Estimated by a model fitted to DFT

- zinc-blende GaAs [F-43m], Mg on Ga's site next to Zr on Ga's site: ML-predicted DFT-HSE06 complex binding energy (positive if bound) for Mg_{Ga}^{-} + Zr_{Ga}^{+} → (Mg_{Ga}-Zr_{Ga})^{0} 0.3 eV
- diamond cubic Si, substitutional silver neighboring substitutional aluminum (Ag_{Si}–Al_{Si}): ML-DFT-HSE06 complex binding energy (positive if bound) for Fermi energy at the valence band edge 1.32 eV
- diamond-cubic Ge [Fd-3m, cubic], substitutional fluorine neighboring substitutional nitrogen (F_{Ge}–N_{Ge}): estimated DFT-HSE06 complex binding energy (positive if bound) for F_{Ge}^{+} + N_{Ge}^{0} → (F_{Ge}-N_{Ge})^{+} 2.64 eV
- baddeleyite (ZrO2), iron dopant on a zirconium site neighboring a nitrogen dopant on an oxygen site (Fe_{Zr}–N_{O}): ML-predicted DFT-HSE06 complex binding energy (positive if bound) for Fermi energy at mid-gap -0.17 eV
- beta-Si3N4, tantalum dopant on a silicon site neighboring a missing silicon atom (Ta_{Si}–v_{Si}): ML-DFT-HSE06 complex binding energy (positive if bound) for Ta_{Si}^{+} + v_{Si}^{4-} → (Ta_{Si}-v_{Si})^{3-} 3.59 eV
- theta-Al2O3, fluorine dopant on an oxygen site neighboring a potassium interstitial defect (F_{O}–K_{i}): ML-DFT-HSE06 complex binding energy (positive if bound) for F_{O}^{-} + K_{i}^{+} → (F_{O}-K_{i})^{0} 1.41 eV
- HfO2 [Pca21], Lu on Hf's site next to Si on Hf's site: estimated DFT-HSE06 complex binding energy (positive if bound) for Fermi energy at the conduction band edge -0.1 eV
- hexagonal La2O3 [P-3m1, trigonal], antimony dopant on a lanthanum site neighboring a carbon interstitial defect (Sb_{La}–C_{i}): ML-estimated DFT-HSE06 complex binding energy (positive if bound) for Sb_{La}^{2+} + C_{i}^{2+} → (Sb_{La}-C_{i})^{4+} 1.05 eV
- tetragonal rutile SnO2, nitrogen dopant on an oxygen site neighboring a phosphorus dopant on an oxygen site (N_{O}–P_{O}): estimated DFT-HSE06 complex binding energy (positive if bound) for Fermi energy at the valence band edge -1.51 eV
- wurtzite GaN [P63mc, hexagonal], carbon dopant on a nitrogen site neighboring a niobium dopant on a gallium site (C_{N}–Nb_{Ga}): ML-DFT-HSE06 complex binding energy (positive if bound) for Fermi energy at the conduction band edge 0.3 eV
- α-quartz GeO2 [P3121, trigonal], nitrogen dopant on an oxygen site neighboring a zinc dopant on a germanium site (N_{O}–Zn_{Ge}): surrogate DFT-HSE06 complex binding energy (positive if bound) for Fermi energy at the conduction band edge -1.8 eV
- β-SiC, chlorine dopant on a carbon site neighboring a cobalt dopant on a carbon site (Cl_{C}–Co_{C}): ML-DFT-HSE06 complex binding energy (positive if bound) for Cl_{C}^{3+} + Co_{C}^{+} → (Cl_{C}-Co_{C})^{4+} -0.84 eV
- zinc-blende ZnSe [F-43m], Hf on Zn's site next to interstitial Ni: ML-predicted DFT-HSE06 complex binding energy (positive if bound) for neutral pair from neutral constituents 0.34 eV
- 2H-AlN, gallium dopant on an aluminum site neighboring a lanthanum dopant on an aluminum site (Ga_{Al}–La_{Al}): ML-DFT-HSE06 complex binding energy (positive if bound) for Ga_{Al}^{0} + La_{Al}^{0} → (Ga_{Al}-La_{Al})^{0} 0.02 eV
- beta-Ga2O3 [C2/m, monoclinic], aluminum dopant on a gallium site neighboring an iron interstitial defect (Al_{Ga}–Fe_{i}): ML-predicted DFT-HSE06 complex binding energy (positive if bound) for Fermi energy at mid-gap -0.06 eV
- tetragonal SrTiO3 [I4/mcm, tetragonal], magnesium dopant on a titanium site neighboring a nitrogen interstitial defect (Mg_{Ti}–N_{i}): ML-DFT-HSE06 complex binding energy (positive if bound) for Mg_{Ti}^{2-} + N_{i}^{+} → (Mg_{Ti}-N_{i})^{-} 0.37 eV
- low quartz (SiO2), missing oxygen atom neighboring a fluorine interstitial defect (v_{O}–F_{i}): surrogate DFT-HSE06 complex binding energy (positive if bound) for neutral pair from neutral constituents 3.03 eV
- anatase TiO2, lithium interstitial defect neighboring a sodium interstitial defect (Li_{i}–Na_{i}): estimated DFT-HSE06 complex binding energy (positive if bound) for Li_{i}^{+} + Na_{i}^{+} → (Li_{i}-Na_{i})^{2+} -0.02 eV
- bixbyite In2O3 [Ia-3], Na on In's site next to Sn on In's site: estimated DFT-HSE06 complex binding energy (positive if bound) for Na_{In}^{2-} + Sn_{In}^{+} → (Na_{In}-Sn_{In})^{-} 0.89 eV